Estimated by a model fitted to DFT

Task: estimate the ML-estimated r²SCAN+rVV10 result for TaB(111) (Cmcm) covered by Ti₅Si₃(101̄1) (P6₃/mcm).
Answer: work of separation 4.69 J/m²

Q: What does ML-estimated r²SCAN+rVV10 give for HgCdTe₂(100) (P4̄m2) [zincblende (110)] covered by ZrOS(110) (P2₁3)?
A: The work of separation is 0.42 J/m².